Estimated by a model fitted to DFT

R-3 CaSnO3(10-14) on Fm-3m Rb2Se(110) was studied in ML-r2SCAN+rVV10, where its work of separation per unit area equals 0.9 J m-2. Within ML-r2SCAN+rVV10, the I4/mmm MoSi$_{2}$(101)/R$\bar{3}$m RbHoSe$_{2}$(10$\bar{1}$4) interface (remark: this method failed a lab check: work of separation) is found to have a work of separation per unit area of 0.9 J m-2. Within ML-r2SCAN+rVV10, the C2/m Pt$_{3}$Si(10$\bar{1}$)/Pm$\bar{3}$m ZrRh$_{3}$(100) interface is found to have a work of separation per unit area of 4 J m-2. Within ML-r2SCAN+rVV10, the I4/m Zr$_{5}$Te$_{4}$(100)/Pnma Ru$_{2}$Si(001) interface is found to have a work of separation per unit area of 2.9 J m-2. Within ML-r2SCAN+rVV10, the P$\bar{3}$1m CdAs$_{2}$O$_{6}$(10$\bar{1}$0)/Fm$\bar{3}$m SrF$_{2}$(111) interface is found to have a work of separation per unit area of 0.6 J m-2. Within ML-r2SCAN+rVV10, P42/mnm V8N(100) on Pa-3 PdAs2(111) is found to have a work of separation per unit area of 3.8 J m-2. the P4$_{2}$/mnm ZnSb$_{2}$O$_{6}$(100)/Fm$\bar{3}$m CaO(100) interface was studied in ML-r2SCAN+rVV10, where its work of separation per unit area equals 0.8 J m-2. Within ML-r2SCAN+rVV10, the Fm$\bar{3}$m LaSb(100)/I4/mmm Rb$_{2}$HgO$_{2}$(001) interface (remark: this method failed a lab check: work of separation) is found to have a work of separation per unit area of 0.2 J m-2. Fddd SrN6(011) on P4/nmm LaCuOSe(102) was studied in ML-r2SCAN+rVV10, where its work of separation per unit area equals 0.5 J m-2. the Pnma Ni$_{3}$B(010)/Pm$\bar{3}$m FeCo(110) interface was studied in ML-r2SCAN+rVV10, where its work of separation per unit area equals 4.4 J m-2. the Pm$\bar{3}$m ErMg(100)/I4/mmm NbGa$_{3}$(112) interface was studied in ML-r2SCAN+rVV10, where its work of separation per unit area equals 2.9 J m-2. Within ML-r2SCAN+rVV10, P4/mmm NbIr(110) on Pm-3m Ti3AlN(110) is found to have a work of separation per unit area of 5 J m-2. Within ML-r2SCAN+rVV10, Ag(001) on HfO2(110) (polar orthorhombic hafnia structure) (remark: this method failed a lab check: a work of adhesion's change between two substrates) is found to have an interface separation energy of 1 J m-2. the Pnma NiSi(001)/Fm$\bar{3}$m Ca(100) interface was studied in ML-r2SCAN+rVV10, where its work of separation per unit area equals 2.2 J m-2. P4/mbm Hf3Ge2(100) on R-3m RbTmO2(10-14) was studied in ML-r2SCAN+rVV10 (remark: this method failed a lab check: work of separation), where its work of separation per unit area equals 1.8 J m-2. Within ML-r2SCAN+rVV10, P-43m Cu3TaTe4(110) on Fd-3m ZnGa2O4(110) is found to have a work of separation per unit area of 1 J m-2.